Machine-learning estimates for known or invented materials

At the ML-r2SCAN+rVV10 level, Zr4Sb9As3 (space group R3, #146) shows an elastic shear modulus of 48 GPa.
At the ML-r2SCAN+rVV10 level, SiO2-B2O3-Na2O glass (27.9 mol% B2O3 and 8.2 mol% Na2O, balance SiO2) (remark: a learned potential made the glass) shows a density ρ of 2.1 g/cm³.
At the ML-r2SCAN+rVV10 level, HgSeP (space group R3m) shows a hole effective mass mh* of 0.4 mₑ.
At the ML-r2SCAN+rVV10 level, a film of orthorhombic ZnSiN2 (100) on tetragonal AlGaAs2 (100) [zincblende (110)] (remark: this method failed a lab check) shows a work of separation W_sep of 1.5 J/m2.
According to ML-HSE06 + SOC, In0.1875Al0.125Ga0.6875As/GaAs0.1875P0.8125 on In0.1875Ga0.8125P(110) (remark: this method failed a lab check) has a ΔEv (In0.1875Al0.125Ga0.6875As relative to GaAs0.1875P0.8125) of 0.6 eV.
According to ML-r2SCAN meta-GGA, a dilute solid solution of platinum in Hf (space group P6_3/mmc, #194) has a solution energy relative to the elemental solute of -1.0 eV.
According to an ML model of a learned potential, Te55As27Se12Ge6 glass has a density ρ of 5.2 g/cm³.
According to ML-r2SCAN+rVV10 with HSE06 band edges, the tetragonal HgCdTe2 (001) [zincblende (100)]/rhombohedral Al2O3 (0001) interface has a ΔEv (HgCdTe2 relative to Al2O3) of 2.1 eV.
According to ML-r2SCAN meta-GGA, Co35B30Fe21P14 glass (remark: a learned potential made the glass; the modulus is about 15% above a fully relaxed glass's) has a Young's modulus E of 198 GPa.
At the ML-r2SCAN meta-GGA level, SiO2 with a BaNb metal gate (remark: a learned potential made the glass; this method failed a lab check) shows an effective gate work function φm,eff of 2.8 eV.
According to ML-HSE06 hybrid DFT, LiIn14RuO24 (space group P-1, #2) has an ε∞ of 4.4.
According to ML-r2SCAN+rVV10 with HSE06 band edges, Ir(111) on Ta3N5(110) (pseudobrookite structure) has a barrier height ΦBn of 0.8 eV.
At the ML-r2SCAN+rVV10 level, amorphous In59Si26W15 oxide (remark: a learned potential made the glass) shows an E_form of -2.2 eV per atom.
At the ML-r2SCAN meta-GGA level, MgCu4ZnAl2 (space group I-4m2, #119) shows a bulk elastic modulus of 119 GPa.
According to ML-r2SCAN with HSE06 band edges, the Ge (100)/Ta3Sb interface (remark: this method failed a lab check) has a barrier height ΦBn of 0.6 eV.
At the ML-r2SCAN meta-GGA level, Sr10Zr5Sn9PdRh2 (space group P6_3/mcm, #193) shows an estimated E_gap of 0.0 eV.
At the ML-HSE06 hybrid DFT level, Si0.57La0.32Mg0.11O0.86N0.58 glass (remark: a learned potential made the glass) shows an estimated bandgap energy with band tails included of 4.1 eV.
According to ML-HSE06 hybrid DFT, BiNaSe2 (space group R3m, #160) has an ε∞ of 9.
According to ML-r2SCAN meta-GGA, MnAlCoGeRu2 (space group C2/m, #12) has a plasma energy ħω_p of 3.1 eV.
According to ML-r2SCAN+rVV10, the (010) surface of CaZn3S4 (space group Pmn21) has an IP of 5.9 eV.
At the ML-r2SCAN meta-GGA level, Pd6AuZn5 (space group Immm, #71) (remark: without LO-TO splitting) shows an ω_max(Γ) of 217 1/cm.
At the ML-r2SCAN meta-GGA level, PdFeSi3 (space group P6_3mc, #186) shows an elastic shear modulus of 69 GPa.
According to ML-r2SCAN+rVV10, the (10-11) surface of InSbTe2 (space group R-3m) has a surface energy per unit area of 0.4 J/m2.
At the ML model of the study of adsorption in HSE06+D4 (starting from r2SCAN's structures) level, the (0 0 1) Sc5PtIn4 surface (space group P4/mmm, #123) shows a HSE06+D4 adsorption energy of sulfur of -3.7 eV.
At the ML-HSE06 hybrid DFT level, a holmium atom occupying a cadmium lattice site in AgCuCdSiS4 (space group I-4, #82) (remark: further charges may be stable; 4f levels left out) shows a (+/0) thermodynamic transition level above the valence band edge of 2.1 eV.
At the ML-r2SCAN meta-GGA level, CdGa2SiAs4 (space group I-42m, #121) shows an electronic part of the relative permittivity at the r²SCAN level of 12.
At the ML model of a dielectric-dependent hybrid + SOC level, BiAlO3/LaScO3, coherently strained to (001)-oriented SrSnO3 (remark: this method failed a lab check) shows a ΔEc (LaScO3 relative to BiAlO3) of 2.8 eV.
At the ML-r2SCAN meta-GGA level, ZnO-doped WO3 glass (24 mol% ZnO) (remark: a learned potential made the glass) shows a static dielectric constant of 11.
At the ML-r2SCAN+rVV10 with HSE06 band edges level, the TiTe2/ZrS3 monolayer contact (remark: this method failed a lab check) shows a barrier height ΦBn of 0.3 eV.
According to ML-HSE06 hybrid DFT, LaBTeO5 (space group Pbca, #61) has an estimated E_gap of 5.2 eV.
At the ML-r2SCAN+rVV10 level, Te53Ge29Si18 glass (remark: a learned potential made the glass) shows a Young's modulus E of 26 GPa.
At the ML-r2SCAN meta-GGA level, the (11-20) ZnSiO3 surface (space group R3c, #161) (from the bulk band edges) shows an IP of 7.9 eV.